Cu3Ir3Tl2 (R3m) by ML-r2SCAN -> magnetic moment 0.00 μB per atom
Ti3Ni4Si4 (Immm) by ML-r2SCAN+rVV10 -> magnetic moment 0.00 μB per atom
ordered Hg3As1.75P0.25 (Pmma) by ML-r2SCAN -> magnetic moment 0.00 μB per atom
Cs2NiZn3F12 (R-3m) by ML-r2SCAN -> magnetic moment 0.00 μB per atom
MgZn2O3 (Cc) by ML-r2SCAN+rVV10 -> magnetic moment 0.00 μB per atom
AgPdSbTe3 (Pnma) by ML-r2SCAN -> magnetic moment 0.00 μB per atom
RuCoAl (Cmcm) by ML-PBEsol -> magnetic moment 0.00 μB per atom
SrMgAl (C2/m) by ML-r2SCAN -> magnetic moment 0.00 μB per atom